Estimated by a model fitted to DFT

- BeO, Se atom at an interstitial site, q = +2, wurtzite: ML-predicted r2SCAN activation energy for migration 2.02 eV